ML-PBEsol gives Nb2TaHf4C6 (C2/m) a resistivity at 300 K of 24.7 μΩ cm.

ML-r2SCAN predicts that a (001)-oriented surface of MoCa2O5 (C2/m) has an ionization potential of 6.74 eV.

ML-r2SCAN gives a (11-21)-oriented surface of GaY9NaAs3Se11 (P3_121) a surface energy of 0.65 J/m2.

ML-r2SCAN+rVV10 gives AgVOF4 (P21/c) a shear modulus of 10.7 GPa.

ML-r2SCAN with HSE06 band edges predicts that a Si atom occupying a N lattice site in Mg2PN3 (Cmc2_1) (remark: further charges may be stable) has a transition level above valence band (+1/0) of 1.48 eV.

ML-r2SCAN+rVV10 gives SrTiO3(110) (Pm-3m) with a ZrO2(110) (Fm-3m) overlayer (remark: this method failed a lab check) a work of separation of 1.70 J/m².

ML-r2SCAN+rVV10 gives a (110)-oriented surface of MgB2C2 (Pnnm) an ionization potential of 3.61 eV.

ML-r2SCAN predicts that Fe3SeS5 (Cmmm) has an estimated band gap of 0.19 eV.

ML-r2SCAN+rVV10 gives Hf17Se67Te16 glass (remark: a learned potential made the glass) a formation energy of -0.54 eV/atom.

ML-r2SCAN gives CaGeSeO6 (P312) an estimated band gap of 3.68 eV.

ML-r2SCAN gives amorphous Al62Si28Sc10 oxynitride with 30% N (remark: a learned potential made the glass) a formation energy of -2.50 eV/atom.

ML-r2SCAN on a learned potential's paths gives Ba diffusion via vacancies in SnPdBa2O6 (P2_1/c) (ion charge: 2, path: the easiest) a migration barrier of 3.19 eV.

ML-HSE06 predicts that an O vacancy in Mg2SiO4 (Fd-3m) (remark: further charges may be stable) has a transition level above valence band (+1/0) of 3.53 eV.

ML-r2SCAN gives Sb47As26Te27 glass (remark: a learned potential made the glass) a static dielectric constant of 41.5.

ML-r2SCAN with HSE06 band edges predicts that AuZn on top of Si(001), with interfacial P (remark: this method failed a lab check) has an electron barrier of 0.47 eV.

ML-PBEsol + spin-orbit coupling gives NaCe2Sb4 (P-3) a resistivity at 300 K of 92 μΩ cm.

ML-r2SCAN+rVV10 predicts that the interface between CuZn(110) and B-terminated W2B(001) (remark: this method failed a lab check) has a work of separation of 3.15 J/m².

ML-r2SCAN+rVV10 predicts that C16H24CaN6O10S4 (P-1) has a hole mass of 11.5 m_e.

ML-r2SCAN with HSE06's shift predicts that amorphous Si66Ca26Ga8 oxynitride with 44% N (remark: a learned potential made the glass; this method failed a lab check) has an estimated Tauc gap of 4.90 eV.

an ML model of a dielectric-dependent hybrid + spin-orbit coupling gives the SrTiO3/BaSnO3 interface, strained to NdGaO3 (001) (remark: this method failed a lab check) a hole barrier from the first layer into the second of 0.84 eV.

ML-r2SCAN+rVV10 gives ReF5 (C2/c) a hole mass of 16.1 m_e.

ML-r2SCAN+U predicts that CoBaO2Br (Cmcm) has a hole mass of 6.3 m_e.

ML-r2SCAN+rVV10 with HSE06 band edges gives Zn on La's site in BaLaAuSeS2 (Cmcm) (remark: further charges may be stable) a transition level above valence band (0/-1) of 0.26 eV.

ML-r2SCAN+rVV10 on a learned potential's paths gives S migration by the interstitial mechanism in Hg2ZnS3 (Cc) (path: the easiest) a migration barrier of 0.30 eV.